Surrogate-model predictions

We ran estimated DFT-HSE06 on Mg$_\text{Al}$–Cr$_\text{i}$ in theta-Al$_2$O$_3$ and found that its binding energy of the complex (positive if bound) for neutral pair from neutral constituents is 5.2 eV.

We ran ML-DFT-HSE06 on Ag$_\text{Si}$–Cl$_\text{Si}$ in β-SiC and found that its binding energy of the complex (positive if bound) for (Ag$_\text{Si}$-Cl$_\text{Si}$)[+2] from Ag$_\text{Si}$[0] + Cl$_\text{Si}$[+2] is 1.81 eV.

When zirconium interstitial migration in zinc-blende ZnSe (charge state +2) is calculated with ML-DFT-r2SCAN, the migration barrier is 1.35 eV.

When F$_\text{N}$–Cu$_\text{i}$ in Si$_2$N$_2$O [Cmc2$_1$] is calculated with ML-predicted DFT-HSE06 (remark: shallow levels aren't counted), the (+1/-1) transition level above the valence band is 4 eV.

We ran surrogate DFT-HSE06 on Si on Hf's site next to interstitial Li in monoclinic HfO2 [P21/c] (remark: shallow levels aren't counted) and found that its (+1/0) donor level above the valence band is 4.52 eV.

We ran ML-predicted DFT-HSE06 on Cl$_\text{O}$–P$_\text{Zr}$ in monoclinic ZrO$_2$ [P2$_1$/c] and found that its binding energy of the complex (positive if bound) for n-type limit, E$_F$ = E$_c$ is 1.58 eV.

We ran estimated DFT-r2SCAN on chromium interstitial migration in cuprite Cu$_2$O (charge state +1) and found that its migration barrier is 0.5 eV.

We ran ML-DFT-HSE06 on La$_\text{Si}$–Zn$_\text{Si}$ in beta-Si$_3$N$_4$ [P6$_3$/m] (remark: shallow levels aren't counted) and found that its (-1/-2) double acceptor level below the conduction band is 4.03 eV.

When P$_\text{Ga}$–Si$_\text{N}$ in wurtzite GaN [P6$_3$mc] is calculated with estimated DFT-HSE06, the binding energy of the complex (positive if bound) for (P$_\text{Ga}$-Si$_\text{N}$)[+2] from P$_\text{Ga}$[+2] + Si$_\text{N}$[0] is 1.02 eV.

We ran surrogate DFT-HSE06 on Vac$_\text{O}$–Cu$_\text{i}$ in cubic CeO$_2$ and found that its binding energy of the complex (positive if bound) for neutral pair from neutral constituents is 1.22 eV.

When helium interstitial migration in fcc Ag is calculated with ML-DFT-r2SCAN, the migration barrier is 0.14 eV.

When Ca$_\text{Ga}$–Cu$_\text{Ga}$ in zinc-blende GaAs is calculated with ML-estimated DFT-HSE06 (remark: shallow levels aren't counted), the (-1/-2) double acceptor level above the valence band is 0.45 eV.